Estimated by a model fitted to DFT

When Ta3AlC2(0001) (P63/mmc) deposited on W2C(010) (Pbcn) is calculated with ML-r2SCAN+rVV10, the work of separation (WoS) is 5.7 J m-2.

We ran ML-r2SCAN+rVV10 on YbPd(110) (Pm-3m) deposited on NbSe2(0001) (P63/mmc) and found that its work of separation (WoS) is 1.9 J m-2.

When Fm-3m Pd(100) on F-43m ScNiSb(110) is calculated with ML-r2SCAN+rVV10 (remark: this method failed a lab check: work of separation), the work of separation (WoS) is 3.4 J m-2.

When Y2C(10-14) (R-3m) deposited on Sr3GeO(010) (Pnma) is calculated with ML-r2SCAN+rVV10 (remark: this method failed a lab check: work of separation), the work of separation (WoS) is 1.3 J m-2.

We ran ML-r2SCAN+rVV10 on K(110) on a MgCO3(10−14) substrate (remark: this method failed a lab check: a work of adhesion's change between two substrates) and found that its interfacial cleavage energy is 0.5 J m-2.

We ran ML-r2SCAN+rVV10 on LaZn(110) (Pm-3m) deposited on Ca2Ta2O7(110) (Fd-3m) (remark: this method failed a lab check: work of separation) and found that its work of separation (WoS) is 1.3 J m-2.

We ran ML-r2SCAN+rVV10 on Al3Sc(111) on ZrC(110) (rock salt structure) (remark: this method has passed no lab check, and failed one on pairs that react) and found that its interfacial cleavage energy is 3.8 J m-2.

When I4/m Ti5Te4(110) on Pnma TiB(001) is calculated with ML-r2SCAN+rVV10, the work of separation (WoS) is 1.8 J m-2.

When Fd-3m YPt2(110) on Fm-3m Th(111) is calculated with ML-r2SCAN+rVV10, the work of separation (WoS) is 3.6 J m-2.

When Fddd RuGa2(001) on Fm-3m RbF(100) is calculated with ML-r2SCAN+rVV10, the work of separation (WoS) is 0.4 J m-2.

When PtAl(110) (P213) deposited on ZrNi3(10-11) (P63/mmc) is calculated with ML-r2SCAN+rVV10, the work of separation (WoS) is 3.7 J m-2.

When P63/mmc Mg(0001) on R-3m NaN3(01-12) is calculated with ML-r2SCAN+rVV10 (remark: this method failed a lab check: work of separation), the work of separation (WoS) is 0.4 J m-2.

When Cu3Sn(100) (Pmmn) deposited on NdCd(100) (Pm-3m) is calculated with ML-r2SCAN+rVV10, the work of separation (WoS) is 2.3 J m-2.

We ran ML-r2SCAN+rVV10 on LaZn(100) (Pm-3m) deposited on VIr3(110) (Pm-3m) and found that its work of separation (WoS) is 4.5 J m-2.

We ran ML-r2SCAN+rVV10 on P63/mmc CrSb(10-10) on Pm-3m NbO(100) and found that its work of separation (WoS) is 2.5 J m-2.

We ran ML-r2SCAN+rVV10 on KLaO2(0001) (R-3m) deposited on BaAgSb(10-12) (P63/mmc) and found that its work of separation (WoS) is 0.3 J m-2.